Predictions of a model fitted to DFT for possibly hypothetical materials (not first-principles results):

crystal, symmetry, system, functional, remark, result
Cs2TlAlF6, #225, -, ML-r2SCAN, -, CBM effective mass 1.3 m₀
Y9Zn4In2Pt2S, #59, -, ML-r2SCAN, -, predicted E_gap 0.0 eV
amorphous Sn53Ge28Al19 oxide, -, -, ML-r2SCAN with HSE06's shift, a learned potential made the glass; this method failed a lab check, predicted optical band gap (Tauc) 2.8 eV
RuAl(110)/VN(001) interface, -, -, ML-r2SCAN+rVV10, this method failed a lab check, work of interfacial separation per unit area 2.5 J/m2
NaMg2Ge3O8(OH), #2, "Ga replacing Ge, in the growth that favours it most", ML-r2SCAN with HSE06 band edges, further charges may be stable, formation energy with the Fermi level at midgap 1.0 eV
Sr2Be2Al2O7, #166, -, ML-r2SCAN+rVV10, -, bulk modulus B_0 121 GPa
PbH6C4O4 (001) surface, #11, -, an ML model of the study of adsorption in HSE06 (starting from r2SCAN+rVV10's structures), -, HSE06 adsorption energy of CO 0.0 eV
PbHfO3/PbZrO3 on Sr0.5Pb0.5HfO3(001), -, -, an ML model of a dielectric-dependent hybrid + spin-orbit coupling, this method failed a lab check, VBO (PbHfO3 − PbZrO3) 0.0 eV
LiNaTiO3, #161, -, ML-HSE06, without LO-TO splitting, ω_max(Γ) 797 1/cm
Pt5Ga3/AlGaN2(000-1) contact, -, -, ML-r2SCAN with HSE06 band edges, this method failed a lab check, n-SBH 2.3 eV
AsSe2, #4, Mo replacing As, "an ML model of the study of a defect (r2SCAN+rVV10, against HSE06's band edges)", further charges may be stable, "formation energy of the defect with the Fermi level at mid-gap, under growth conditions that favour it 2.7 eV"
K2Zr2Si2O9, #99, -, ML-HSE06, -, static ε_r 11
Ti3Pt–amorphous SiO2 interface, -, -, ML-r2SCAN, a learned potential made the glass; this method failed a lab check, effective work function of the metal on the dielectric 3.8 eV
Ba3GeS5, I4/mcm, -, ML-r2SCAN0, without LO-TO splitting, ω_max(Γ) 443 1/cm
Al0.5Ga0.5As/Si0.875Ge0.125 heterojunction on Ge(110), -, -, ML-HSE06 + spin-orbit coupling, this method failed a lab check, VBO (Al0.5Ga0.5As − Si0.875Ge0.125) -0.3 eV
Ca3SiO, #74, Al replacing Si, ML-r2SCAN with HSE06 band edges, further charges may be stable, transition level ε(0/−1) measured from the VBM 0.1 eV
LaAg2TeO6, #14, -, ML-HSE06, -, predicted E_gap 0.3 eV
Cd(0001)/SrF2(111) interface, -, -, ML-r2SCAN+rVV10 with HSE06 band edges, -, n-SBH 3.2 eV
MnZn2P2, P-4m2, -, ML-r2SCAN+rVV10, -, shear modulus of elasticity 39 GPa
NaZnF3, R-3c, -, ML-r2SCAN, -, hole effective mass 1.8 m₀
two-layer HfNBr slab, -, -, ML-r2SCAN+rVV10, this method failed a lab check, separation work 0.25 J/m2
BeGeAs2, I-42d, "Be vacancy, in the growth that favours it most", ML-r2SCAN with HSE06 band edges, further charges may be stable, formation energy with the Fermi level at midgap 1.5 eV
NiTeO4·H2O, #15, -, ML-HSE06, -, predicted E_gap 3.5 eV
Ba2In4SeO7, #26, -, ML-HSE06, -, ion-clamped dielectric constant 4.3
Ba2RhSn, #160, -, ML-r2SCAN+rVV10, -, formation energy from the elements -0.5 eV/atom
LiPaPtO5, #4, -, ML-r2SCAN, -, hole effective mass 2.7 m₀
Rb2CoPt2S4, #69, -, ML-r2SCAN+rVV10, -, hole effective mass 4 m₀
Cd2SeSO8, #186, -, ML-r2SCAN, -, CBM effective mass 0.4 m₀
Al2P, #12, -, ML-r2SCAN+rVV10, -, predicted E_gap 0.0 eV
Sc2C(0001) [P-3m1]/TiS2(0001) [P-3m1], -, -, ML-r2SCAN+rVV10 with HSE06 band edges, this method failed a lab check, n-SBH 0.2 eV
Ni16ScGa7Nb8O48, Fm-3m, -, ML-HSE06, -, predicted E_gap 4.2 eV
In(101)/LiYF4(112) interface, -, -, ML-r2SCAN+rVV10, this method failed a lab check, work of interfacial separation per unit area 0.3 J/m2